Neither calculated nor measured, every value below is a machine-learned model's estimate of what the named method would find. Some random noise has been added.

If you need the relaxed adhesion energy (work per area to split the interface, minimized over which surface keeps the impurity) for Ni(001) on ZrO2(101) (tetragonal zirconia structure) with S at a coverage of 0.20 ML between them (remark: not checked against measurements), ML-predicted r2SCAN gives 0.0 J/m².
Within ML-predicted r2SCAN, the minimum segregation energy (interface minus semiconductor interior, at the most favourable site) for an extra Cl atom between lattice sites located at the Si(001)/amorphous Zr0.9Al0.1O1.95 boundary (remark: an idealized interface; a learned potential made the glass) comes to about -5.0 eV.
For the relaxed work of adhesion for the TiN(001)/NaCl(001) (rock salt structure) stack with 11.6 B atoms per square nanometre between the layers (remark: this method failed a lab check: a work of adhesion's change between two substrates), the ML-predicted r2SCAN+rVV10 value is about 0.2 J/m2.
With ML-predicted HSE06, the neutral complex binding energy for the W-on-Ge substitution and the S_i defect in adjacent positions in the germanium lattice is 1.4 eV.
We report the ML-predicted HSE06 pair binding energy for a single Ta interstitial adjacent to N substituting for As in zinc-blende AlAs (remark: all defects neutral) as about 1.0 eV.
The ML-predicted r2SCAN functional places the interfacial work of separation for a film of Ag(111) on rutile-type OsO2(101) with O at a coverage of 0.85 ML at the interface (remark: not checked against measurements) at 1.3 J/m2.
System: a complex of an extra Ag atom between lattice sites and the O-on-As substitution at nearest-neighbour separation in GaAs (F-43m); functional: ML-predicted HSE06; pair binding energy (energy of the isolated neutral defects minus that of the neutral pair): about 0.9 eV.
If ML-predicted r2SCAN is used for a substitutional Te atom at the amorphous La0.9Ga0.1O1.5/SiGe(001) interface (remark: an idealized interface; a learned potential made the glass), the resulting dopant segregation energy is -1.4 eV.
Estimated relaxed work of separation (impurity left on the energetically preferred surface) for an interface holding 2.8 atoms of O per square nanometre between Pd(001) and bixbyite-type In2O3(110) (remark: not checked against measurements) (ML-predicted r2SCAN): 0.96 J/m2.
The entry for the MgTe3V complex in Ge records the ML-predicted HSE06 vacancy-dopant cluster binding energy (amount by which the neutral cluster lies below all its isolated neutral parts) as about 8.3 eV.
Here the dopant segregation energy (positive if the dopant prefers the semiconductor interior to every interface site) for Si on a host lattice site where HfAl3 (D023) meets Ge(110) (remark: an idealized interface) is given by ML-predicted r2SCAN as 0.1 eV.
This section concerns the 1NN complex of Zr on the C sublattice with the Na interstitial in C (Fd-3m), whose neutral-pair binding energy in ML-predicted HSE06 is 2.5 eV.
Result for an interstitial Cl atom at the junction of CaSi (CrB type) and SiGe(001) (remark: an idealized interface), ML-predicted r2SCAN level, segregation energy (minimum dopant energy over interface sites minus its energy within the semiconductor): about -4.2 eV.
Modelling a substitutional Sn atom at the buried interface of Zr6FeAl2 (relaxed from COD 8104156)-covered Si(001) (remark: an idealized interface) with ML-predicted r2SCAN, one finds that the minimum segregation energy (interface minus semiconductor interior, at the most favourable site) is about -0.3 eV.
Note that the ML-predicted HSE06 binding energy (neutral pair relative to its separate neutral parts, positive if bound) for substitutional Cr on the Zn site directly beside a single P atom replacing Zn in ZnTe is 0.9 eV.
The defect binding energy (pair and separate parts all uncharged, positive means bound) for a pair of adjacent defects in SiGe comprising one Nb atom in an interstitial position and one Be atom in place of a host Ge atom, according to ML-predicted HSE06, is 2.09 eV.
